These calculated values have been blurred a little, so none is exact

* wurtzite GaN, Cd on Ga's site next to a vacancy of N: approximate HSE06 location of ε(+2/0) above the valence band edge 0.54 eV
* 4H-SiC, Al-on-Si substitution in the first coordination shell of Si on the C sublattice: approximate HSE06 (remark: Al_Si–Si_C(+4) may not be converged) thermodynamic +4/+1 level above the valence band 0.28 eV
* ferroelectric orthorhombic HfO2, vacancy on the O sublattice directly beside Sr substituting for Hf: approximate HSE06 transition level above valence band (-1/-2) 5.19 eV
* diamond cubic Si [Fd-3m], sulfur atom occupying a silicon site beside a nitrogen atom occupying a silicon site: approximate HSE06 +1/0 charge-state transition energy above the VBM 0.62 eV